## Cu (110)/1L ZrSe2
ML-r²SCAN+rVV10 results
work of adhesion W_adh for rigid separation: 1.1 J m-2

## ZrSiSe/1L PtS2
ML-r²SCAN+rVV10 results
work of adhesion W_adh for rigid separation: 0.3 J m-2

## NiSi2 (111)/1L HfS2
ML-r²SCAN+rVV10 results
work of adhesion W_adh for rigid separation: 0.5 J m-2

## W (110)/1L GaSe
ML-r²SCAN+rVV10 results
work of adhesion W_adh for rigid separation: 1.8 J m-2

## Co (10-10)/1L PtS2
ML-r²SCAN+rVV10 results
work of adhesion W_adh for rigid separation: 2.1 J m-2

## Co (10-10)/1L SnS2
ML-r²SCAN+rVV10 results
work of adhesion W_adh for rigid separation: 5.8 J m-2

## Ti2CCl2/1L SnS2
ML-r²SCAN+rVV10 results
work of adhesion W_adh for rigid separation: 0.2 J m-2

## monolayer WS2 on Bi(01-12)
ML-r²SCAN+rVV10 results
work of adhesion W_adh for rigid separation: 0.3 J m-2

## AuAl2 (111)/1L HfSe2
ML-r²SCAN+rVV10 results
work of adhesion W_adh for rigid separation: 0.7 J m-2

## Hf (0001)/1L SnO
ML-r²SCAN+rVV10 results
work of adhesion W_adh for rigid separation: 1.6 J m-2

## Ni (110)/1L ZrS2
ML-r²SCAN+rVV10 results
work of adhesion W_adh for rigid separation: 2.1 J m-2

## Ru (11-20)/1L SnSe2
ML-r²SCAN+rVV10 results
work of adhesion W_adh for rigid separation: 6.4 J m-2

## Cd (0001)/1L BiOI
ML-r²SCAN+rVV10 results
work of adhesion W_adh for rigid separation: 0.3 J m-2

## 1T-TaSe2/1L WSe2
ML-r²SCAN+rVV10 results
work of adhesion W_adh for rigid separation: 0.3 J m-2

## Td-WTe2/1L Bi2Se3
ML-r²SCAN+rVV10 results
work of adhesion W_adh for rigid separation: 0.2 J m-2

## Zr (0001)/1L HfS2
ML-r²SCAN+rVV10 results
work of adhesion W_adh for rigid separation: 2.9 J m-2